Machine-learning estimates, not calculations

ML-r2SCAN predicts that Hf in interstitial configuration carrying total charge 0 in 3C-SiC has a migration enthalpy of 1.77 eV.
ML-estimated r2SCAN gives vacancy-mediated F diffusion in ZnSe (F-43m) (zinc-blende, on Se's site, paired with a vacancy of Se, charge -1) a hopping barrier for long-range diffusion of 2.23 eV.
ML-r2SCAN gives In migration by the interstitial mechanism in LiTaO3 (R3c) (rhombohedral, charge +1) a migration energy of 1.14 eV.
surrogate r2SCAN gives Ta_Al + V_Al complex in the -2 charge state in θ-Al2O3 a migration barrier of 2.68 eV.
ML-r2SCAN predicts that the +3 state of Ga interstitial in rhombohedral LaAlO3 has a migration barrier of 0.93 eV.
ML-predicted r2SCAN predicts that Se in interstitial configuration in the 0 charge state in bixbyite In2O3 has an energy barrier for diffusion (excluding formation) of 1.2 eV.
ML-HSE06 predicts that Mn(i)(+3) in GeO2 (rutile) has a migration barrier of 0.84 eV.
surrogate r2SCAN gives Ru in interstitial configuration, q = +1 in C (Fd-3m) (diamond-cubic) a migration barrier of 2.62 eV.
ML-estimated HSE06 predicts that the interstitial Mn atom, q = +2 in zinc-blende BAs has an activation energy for migration of 1.9 eV.
ML-estimated HSE06 predicts that interstitial Au diffusion in GaN (P63mc) (wurtzite, charge -1) has a migration barrier of 0.87 eV.
surrogate r2SCAN predicts that Si migration by the interstitial mechanism in ZnTe (F-43m) (zinc-blende, charge 0) has an energy barrier for diffusion (excluding formation) of 0.59 eV.
ML-estimated r2SCAN predicts that Zr migration by the interstitial mechanism in BeO (P63mc) (wurtzite, charge +2) has a migration barrier of 1.96 eV.
estimated r2SCAN gives Mn_Y–V_Y pair, q = +1 in Y2O3 (bixbyite) a long-range migration barrier of 2.78 eV.
ML-predicted r2SCAN gives interstitial Co with charge +2 in GaAs (zinc-blende) a long-range migration barrier of 0.5 eV.
ML-estimated HSE06 predicts that interstitially diffusing Ca with charge +2 in YOF (R-3m) (rhombohedral) has a long-range migration barrier of 1.84 eV.
ML-predicted r2SCAN predicts that the Mo_N–V_N complex in TaN (P-6m2) (WC-type) has a migration energy of 4.79 eV.
surrogate r2SCAN gives Ca on Al moving with a neighbouring V_Al in Al (Fm-3m) (fcc) a migration energy of 1.18 eV.
surrogate HSE06 gives S-site Te with an adjacent S vacancy in the -2 charge state in ZnS (zinc-blende) a migration enthalpy of 3.11 eV.
estimated r2SCAN gives Sb atom at an interstitial site, q = -1 in ZrSiO4 (zircon-type) a diffusion barrier of 0.54 eV.
ML-r2SCAN predicts that Sc_int, q = +1 in SiO2 (α-quartz) has a long-range migration barrier of 0.47 eV.
surrogate r2SCAN gives Se on the O site paired with a O vacancy with charge 0 in polar orthorhombic HfO2 an activation energy for migration of 2.93 eV.
surrogate HSE06 predicts that Ba atom at an interstitial site carrying total charge +2 in BN (zinc-blende) has an activation energy for migration of 2.37 eV.
surrogate r2SCAN gives Sc atom at an interstitial site in charge state +3 in HfZrO4 (Pc) (ordered ferroelectric) a hopping barrier for long-range diffusion of 2.38 eV.
ML-r2SCAN gives S_O bound to a nearest-neighbour O vacancy with charge -2 in ZrO2 (monoclinic) a diffusion barrier of 3.02 eV.